Formula, Space group, System, Method, Work function φ [eV]
AlPt8Ge6As, Pm, (011)-oriented surface, ML-DFT (r2SCAN), 4.84